According to ML-r2SCAN+rVV10 with HSE06 band edges, the nickel (001)/barium fluoride (110) (fluorite type) interface has an electron barrier of 3.5 eV.

At the ML-r2SCAN+rVV10 with HSE06 band edges level, Pt3Sn(111) on LiGaO2(100) (β-NaFeO2 structure) shows an electron barrier of 2.3 eV.